Formula & Space group & System & Functional & Remark & Result \\
\hline
tetragonal La$_5$CdCu$_2$SnIrSe$_8$ & I-42m & calculated at 300 K & ML-r2SCAN & - & isotopically pure lattice thermal conductivity 0.7 W/m·K \\
monoclinic Li$_2$V$_2$CoNi$_4$O$_{13}$ & C2/c & - & ML-HSE06 & - & electronic contribution to the dielectric constant 5.7 \\
rhombohedral LiSbTeO$_6$ & R3 & neutral vacancy on the Li sublattice, in the lithium-rich limit & ML-r2SCAN & - & formation energy 6.3 eV \\
monolayer WSSe (S side down) on Y(0001) & - & - & ML-r2SCAN+rVV10 with HSE06 band edges & this method failed a lab check & Schottky barrier Φ$_n$ 0.6 eV \\
Y(10-10)/ML phosphorene junction & - & - & ML-r2SCAN+rVV10 & - & unrelaxed work of adhesion 4.5 J/m² \\
Zr9C & P-3m1 & - & ML-PBEsol & - & modulus of rigidity (G) 43 GPa \\
spinel ZnSc$_2$Se$_4$ & - & neutral vacancy on the Sc sublattice, in the scandium-rich limit & ML-r2SCAN & - & formation energy 7.8 eV \\
Fdd2 Ba$_3$P$_4$(110)/Pnma Sb$_2$Se$_3$(100) junction & - & - & ML-r2SCAN+rVV10 & this method failed a lab check & interface separation energy 0.6 J/m² \\
NbCrSe$_5$ bilayer & - & - & ML-r2SCAN+rVV10 & this method failed a lab check & separation work 0.41 J/m² \\
RhSi/SiGe(110) & - & - & ML-r2SCAN with HSE06 band edges & this method failed a lab check & Schottky barrier Φ$_n$ 0.8 eV \\
interface of β-Al$_{0.25}$In$_{0.5}$Ga$_{1.25}$O$_3$ with β-AlIn$_{0.25}$Ga$_{0.75}$O$_3$, (001) orientation, at the in-plane lattice constant of β-Al$_{0.25}$Ga$_{1.75}$O$_3$ & - & - & an ML model of a dielectric-dependent hybrid with spin–orbit coupling & this method failed a lab check & E$_c$(β-AlIn$_{0.25}$Ga$_{0.75}$O$_3$) - E$_c$(β-Al$_{0.25}$In$_{0.5}$Ga$_{1.25}$O$_3$) 0.8 eV \\
monoclinic CsNaTiSe$_2$S & C2/m & - & ML-HSE06 & - & predicted band gap 2.2 eV \\
orthorhombic Tl$_2$Cd$_3$Br$_8$ & Cmcm & - & ML-r2SCAN+rVV10 & - & enthalpy of formation -1.0 eV/atom \\
monoclinic Ti$_2$RhIrAs$_2$ & Pm & Ge at the As position & ML-r2SCAN with HSE06 band edges & further charges may be stable & (−/0) acceptor level above the valence band 0.0 eV \\
PtSi$_3$ on top of ZrO$_2$ & - & - & ML-r2SCAN & a learned potential made the glass & unrelaxed W$_{sep}$ 2.3 J/m² \\
monoclinic Hg$_2$Cd$_2$ZnTe$_5$ & C2 & Zn hopping between interstitial positions, ion charge: 1, path: the easiest & ML-r2SCAN+rVV10 on a learned potential's paths & - & barrier height for migration 0.7 eV \\
amorphous Hf0.8Mg0.2O1.8 on 4H-SiC & - & - & ML-r2SCAN with hybrid band edges & a learned potential made the glass; this method failed a lab check & electron barrier height 0.9 eV \\
Pb(001) on top of antifluorite-type Na$_2$O(111) & - & - & ML-r2SCAN+rVV10 with HSE06 band edges & - & Schottky barrier Φ$_n$ 2.3 eV \\
trigonal InGaSnCl$_6$ & P3m1 & - & ML-r2SCAN+rVV10 & - & hole effective mass m$_p$* 3 m_e \\
Zn(10-10)/ML SnS$_2$ junction & - & - & ML-r2SCAN+rVV10 & - & unrelaxed work of adhesion 0.5 J/m² \\
Ta$_{0.6}$Sn$_{0.4}$O$_{1.9}$/4H-SiC gate stack & - & - & ML-r2SCAN with hybrid band edges & a learned potential made the glass; this method failed a lab check & electron barrier height -0.1 eV \\
interface of SiGe (Ge content 25%) with AlSb, (001) orientation, at the in-plane lattice constant of Al$_{0.5625}$Ga$_{0.4375}$Sb & - & - & ML-HSE06 with spin–orbit coupling & this method failed a lab check & E$_v$(Si$_{0.75}$Ge$_{0.25}$) - E$_v$(AlSb) 0.3 eV \\
Rh(111) on TiAl-ended Ti3AlC(111) (antiperovskite structure) & - & - & ML-r2SCAN+rVV10 & this method failed a lab check & work of interfacial separation per unit area 6.1 J/m² \\
rhombohedral ordered ScSe$_{0.8}$S$_{0.2}$(0001) & R-3m & - & ML-r2SCAN & - & surface energy γ 1.0 J/m² \\
a-Ba-Si-O (cation ratio Ba:Si = 81:19) & - & - & ML-r2SCAN & a learned potential made the glass & static relative permittivity ε$_r$ 16 \\
CsCaI2Br & P4/mmm & - & ML-r2SCAN+rVV10 & - & enthalpy of formation -2.0 eV/atom \\
Zn0.125Mg0.875S0.25Te0.75/GaSb on Al0.75Ga0.25Sb(001) & - & - & ML-HSE06 with spin–orbit coupling & this method failed a lab check & E$_v$(Zn$_{0.125}$Mg$_{0.875}$S$_{0.25}$Te$_{0.75}$) - E$_v$(GaSb) -1.5 eV \\
orthorhombic ordered Mg$_{0.5}$Hg$_{0.5}$Se & Pna2$_1$ & Mg antisite on the Hg site, at the defect's most favorable μ limit & ML-r2SCAN+rVV10 with HSE06 band edges & further charges may be stable & formation energy with the Fermi level at midgap -0.1 eV \\
cubic strontium monosulfide (SrS) & Fm-3m & Sr vacancy migration, ion charge: 2, path: the easiest & ML-r2SCAN on a learned potential's paths & - & barrier height for migration 1.9 eV \\
hexagonal ScZn$_3$B$_2$ & P6/mmm & - & ML-r2SCAN & - & room-temperature resistivity 19 μΩ cm \\
PbRe on top of SiO$_2$ & - & - & ML-r2SCAN & a learned potential made the glass & unrelaxed W$_{sep}$ 0.1 J/m² \\
orthorhombic Sc$_2$Ni$_5$Ag$_5$(131) & Cmmm & - & an ML model of the study of adsorption in HSE06+D4 (starting from r2SCAN+rVV10's structures) & - & E$_{ads}$(O) from HSE06+D4 -1.1 eV \\